Output of a DFT surrogate for possibly hypothetical materials (not first-principles results):

tetragonal Sr3ZrSb4O15 [P4bm] by ML-r2SCAN shifted to the HSE06 gap => n(0) 1.88
monoclinic SnTeO4 [C2/m] by ML-r2SCAN+rVV10 shifted to the HSE06 gap => n(0) 2.16
triclinic C8H12CdCl2N6O6 [P-1] by ML-r2SCAN+rVV10 shifted to the HSE06 gap => n(0) 1.74
C12H14NaF6Nb6Sb [C2/c] by ML-r2SCAN+rVV10 shifted to the HSE06 gap => n(0) 2.38
monoclinic H30SN10O10 [C2] by ML-r2SCAN+rVV10 shifted to the HSE06 gap => n(0) 1.524
orthorhombic Cs-Li-Mg-Sn compound CsLiMgSn [Amm2] by ML-r2SCAN shifted to the HSE06 gap => n(0) 3.56
monoclinic K2SnHF7 [P2_1/m] by ML-r2SCAN shifted to the HSE06 gap => n(0) 1.394
triclinic C10H14Br2ClN [P-1] by ML-r2SCAN+rVV10 shifted to the HSE06 gap => n(0) 1.75
monoclinic Na3YBi2Se6 (sodium yttrium bismuth selenide) [C2/m] by ML-r2SCAN shifted to the HSE06 gap => n(0) 2.85
tetragonal Ba5Au2O8 (barium gold oxide) [I4/mmm] by ML-r2SCAN shifted to the HSE06 gap => n(0) 2.10
monoclinic O12H8N4S4Ni [C2/c] by ML-r2SCAN+rVV10 shifted to the HSE06 gap => n(0) 1.61
tetragonal Mg2CoH5 (magnesium cobalt hydride) [I4mm] by ML-r2SCAN shifted to the HSE06 gap => n(0) 2.54
cubic MgSbTe [P2_13] by ML-r2SCAN shifted to the HSE06 gap => n(0) 3.39
triclinic NaMn(CO3)2 [P-1] by ML-r2SCAN+U shifted to the HSE06 gap => n(0) 1.78
triclinic CaMgGeCO6 [P-1] by ML-r2SCAN+U shifted to the HSE06 gap => n(0) 1.71
monoclinic Nb3Pt5Sb5 (niobium platinum antimonide) [C2] by ML-r2SCAN shifted to the HSE06 gap => n(0) 4.24
K2LaAlGe4O12 [R-3] by ML-r2SCAN shifted to the HSE06 gap => n(0) 1.72
monoclinic C7H9FO2 [C2/c] by ML-r2SCAN+rVV10 shifted to the HSE06 gap => n(0) 1.63
BaSb2B4O12 [C2/c] by ML-r2SCAN shifted to the HSE06 gap => n(0) 1.71
monoclinic Hf2SeS3 [C2/m] by ML-r2SCAN shifted to the HSE06 gap => n(0) 2.83
trigonal Cs3RbLi2As2 (cesium rubidium lithium arsenide) [P3m1] by ML-r2SCAN+rVV10 shifted to the HSE06 gap => n(0) 2.48
trigonal In6AgPbI6Br6 [P3] by ML-r2SCAN+U shifted to the HSE06 gap => n(0) 2.36
orthorhombic CsSnHoTe3 (cesium tin holmium telluride) [Cmcm] by ML-r2SCAN+rVV10 shifted to the HSE06 gap => n(0) 3.02
monoclinic Rb3IrF7 (rubidium iridium fluoride) [Cm] by ML-r2SCAN shifted to the HSE06 gap => n(0) 1.518